# Machine-learning estimates for materials that may not exist

Calculations on the (001) surface of FeAl2 [Fddd] (from the bulk band edges) with ML-hybrid DFT (HSE06) yield an IP of 4.5 eV. With ML-r²SCAN+rVV10, we obtain for Ca<sub>2</sub>(P<sub>2</sub>HO<sub>4</sub>)<sub>2</sub>(P<sub>2</sub>O<sub>4</sub>)·2H<sub>2</sub>O [P2<sub>1</sub>/c] an enthalpy of formation of -2.0 eV atom⁻¹.